# Surrogate-model predictions for known or invented materials

Formula & Space group & Theory & Incompressibility [GPa] \\
\hline
Ge3 S14 Y6 & #143 & ML-r2SCAN meta-GGA & 64 \\